Surrogate-model predictions

Im-3m W(110) on Fdd2 Ag2O3(010) by ML-predicted r2SCAN+rVV10 (remark: this method failed a lab check: work of separation) → work of separation 8.65 J/m²
P4/mmm K2PtCl4(111) on R-3m NaTmS2(10-14) by ML-predicted r2SCAN+rVV10 → work of separation 0.34 J/m²
tetragonal Ti₅Se₄ (110) on cubic Ca (111) by ML-predicted r2SCAN+rVV10 → work of separation 1.22 J/m²
cubic MgCu₂ (110) on tetragonal AuBr (001) by ML-predicted r2SCAN+rVV10 (remark: this method failed a lab check: work of separation) → work of separation 0.8 J/m²